Throughout this document, values are a machine-learned model's estimates of what the named functional would produce, not calculations or measurements. Some random noise has been added.

The interface segregation energy for the OsO2 (relaxed from COD 9007542)/SiGe(001) heterointerface hosting the Ru_i defect (remark: an idealized interface), according to ML-estimated r2SCAN, is -1.06 eV.
The predicted segregation energy for the La (fcc)/Ge(111) interface with an interstitial B atom (remark: an idealized interface), using ML-estimated r2SCAN, is about -3.90 eV.
For substitutional Sb where Be5Au (relaxed from COD 1510596) meets Si(110) (remark: an idealized interface), the ML-estimated r2SCAN interface segregation energy (lowest-energy interface site minus semiconductor bulk site) is about -0.8 eV.
For C substituting for Si placed at the amorphous In0.9P0.1O1.6-on-Si(001) interface (remark: an idealized interface; a learned potential made the glass), the ML-estimated r2SCAN dopant segregation energy (best interface site relative to the semiconductor interior, negative if the interface is preferred) is -1.5 eV.
Evaluating the interface segregation energy for an extra W atom between lattice sites at the Si(111) face beneath a layer of ZrW2 (remark: an idealized interface) with ML-estimated r2SCAN gives -2.18 eV.
